{"formula": "amorphous Tm0.8Ti0.2O1.6 on 4H-SiC", "xc": "ML-r²SCAN with hybrid band edges", "remark": "a learned potential made the glass; this method failed a lab check; 4f levels left out", "electron barrier [eV]": 0.13}
{"formula": "HfH₃₂C₃₀BrN₃", "sg": "Pmmn, #59", "xc": "ML-GW (G0W0 from HSE06)", "predicted band gap [eV]": 4.07}